# Learned estimates of DFT results for materials that may not exist (not calculations)

ML-r2SCAN with HSE06 band edges predicts that a vacancy on the La sublattice (VLa) in lanthanum oxide La2O3 [R-3, No. 148] (under the most favorable growth conditions for the defect) (remark: further charges may be stable) has a formation energy with Fermi level in mid gap of 1.41 eV.
ML-r2SCAN+rVV10 with HSE06 band edges gives monolayer TiS3 supported on Ti2CCl2 (remark: this method failed a lab check) an electron barrier of 0.33 eV.